compound; symmetry; method; result
AgDyCr4Se8; F-43m, no. 216; ML-HSE06 hybrid DFT; electronic permittivity 9.2
Na2WMo2O10; P-1, no. 2; ML-HSE06 hybrid DFT; electronic permittivity 3.62
Ca2(LuO3)(OH); P21, no. 4; ML-r2SCAN meta-GGA; electronic permittivity by r2SCAN 3.47
FePtInO5; Pbcn; ML-r2SCAN meta-GGA; electronic permittivity 7.03
TlGaSi2O6; P1; ML-HSE06 hybrid DFT; electronic permittivity 2.86
LiInHgAs4Se13; P-1, no. 2; ML-r2SCAN meta-GGA; electronic permittivity by r2SCAN 7.44
Al2Sc4O9; P-3c1, no. 165; ML-HSE06 hybrid DFT; electronic permittivity 3.79
Ba3Ca2Sb4; P21/c, no. 14; ML-r2SCAN meta-GGA; electronic permittivity by r2SCAN 10.5
BaCaSi; Pnma, no. 62; ML-r2SCAN meta-GGA; electronic permittivity by r2SCAN 14.2
Mg8Cd7SnS4Se12; P1, no. 1; ML-r2SCAN meta-GGA; electronic permittivity by r2SCAN 5.29
CuCoSnS4; Imma; ML-HSE06 hybrid DFT; electronic permittivity 9.5
Ba3LaNd2Ag3S9; Pmma, no. 51; ML-HSE06 hybrid DFT; electronic permittivity 5.75